Estimated by a model fitted to DFT

compound & system & functional & remark & result \\
\hline
zinc-blende InP & B on In's site next to La on In's site & ML-estimated HSE06 & - & binding energy with pair and constituents neutral 0.25 eV \\
bixbyite In2O3 & Ca_In-F_i pair & ML-predicted HSE06 & shallow levels aren't counted & -1/-2 thermodynamic level below the CBM 1.04 eV \\
wurtzite ZnO & C at an interstitial site in the first coordination shell of Be occupying one Zn site & ML-predicted HSE06 & - & association energy for Be_Zn(0) + C_i(+1) → Be_Zn–C_i(+1) 1.01 eV \\
m-ZrO2 & single Ba atom replacing Zr adjacent to the Hf_Zr substitutional defect & ML-predicted HSE06 & - & charge-conserving binding energy for Ba_Zr(+2) + Hf_Zr(0) → Ba_Zr–Hf_Zr(+2) -0.06 eV \\